# Neural-network predictions for possibly hypothetical materials

an ML model of the study of adsorption in HSE06+D4 (starting from r²SCAN's structures) predicts that the (110) facet of Co2 O6 Si1 in P4₂/mnm, No. 136 has an E_ads(S) from HSE06+D4 of -0.14 eV.
ML-RPBE predicts that the (101̄1) facet of C3 Hf1 Zr2 in P3̄m1, No. 164 has a RPBE adsorption energy of O of -0.72 eV.
ML-BEEF-vdW, on RPBE's structures predicts that the (001) facet of Pt5 Ti4 Zn1 in P4/mmm, No. 123 has a ΔE_CO* (BEEF-vdW) of -0.65 eV.
ML-RPBE predicts that the (001) facet of Co5 Fe1 Ni2 in I4/mmm, No. 139 has a RPBE adsorption energy of OH of -0.20 eV.
ML-RPBE predicts that the (001) facet of Pt2 Zr1 in P2/m, No. 10 has a RPBE adsorption energy of H of -0.22 eV.
an ML model of the study of adsorption in HSE06 (starting from r²SCAN+rVV10's structures) predicts that the (111) facet of Ba1 Ge2 Zn2 in Fddd, No. 70 has a HSE06-calculated sulfur adsorption energy ΔE_S of -1.26 eV.
ML-RPBE gives the (11-20) surface of LaIrIn in P-62m a RPBE adsorption energy of N of -0.45 eV.
ML-r2SCAN meta-GGA gives the (100) facet of Ba8 Ge2 N3 Zn1 in Pm3̄m, No. 221 a DFT-r2SCAN adsorption energy of atomic oxygen of -1.79 eV.